Ba2Sr2MoWO10 (P-4m2) was studied in ML-r²SCAN, where its total intensity of the IR-active modes equals 13212 km/mol. Within ML-r²SCAN, BaTiGeO5 (C2/c) is found to have a total intensity of the IR-active modes of 11736 km/mol. Within ML-r²SCAN+rVV10 and r²SCAN, RbLaS2 (R-3m) is found to have a total intensity of the IR-active modes of 1507 km/mol. Within ML-r²SCAN+U and HSE06, Cd2MnSi2O7 (P-421m) is found to have a total intensity of the IR-active modes of 7521 km/mol. Within ML-PBEsol+U, Mg7VO8 (Fm-3m) is found to have a total intensity of the IR-active modes of 9553 km/mol. Within ML-r²SCAN, SnWO4 (P2/c) is found to have a total intensity of the IR-active modes of 7470 km/mol. Within ML-r²SCAN+rVV10 and r²SCAN, Ra3Ca3As4P2 (P-62m) is found to have a total intensity of the IR-active modes of 2843 km/mol. Within ML-r²SCAN+rVV10 and r²SCAN, AsAuS4 (P-1) is found to have a total intensity of the IR-active modes of 1014 km/mol. Within ML-r²SCAN, NaCa2Zn2GaMo2O12 (P-1) is found to have a total intensity of the IR-active modes of 15789 km/mol. Within ML-r²SCAN+U and HSE06, Ba4AlRuO8 (Cmmm) is found to have a total intensity of the IR-active modes of 14642 km/mol. RhSi3Te2 (P1) was studied in ML-r²SCAN, where its total intensity of the IR-active modes equals 1551 km/mol. Within ML-r²SCAN+U and HSE06, SrVOF4 (Fdd2) is found to have a total intensity of the IR-active modes of 2707 km/mol. Within ML-r²SCAN+U and HSE06, MgHfV2O6 (P1) is found to have a total intensity of the IR-active modes of 9519 km/mol. Al10Si5I4Cl6 (P-3m1) was studied in ML-r²SCAN+rVV10 and r²SCAN, where its total intensity of the IR-active modes equals 4470 km/mol. MnAl2WO8 (Cmmm) was studied in ML-r²SCAN+U and HSE06, where its total intensity of the IR-active modes equals 16831 km/mol. Within ML-r²SCAN+rVV10 and r²SCAN, GaSiSn6Se3S9O3 (P1) is found to have a total intensity of the IR-active modes of 9944 km/mol.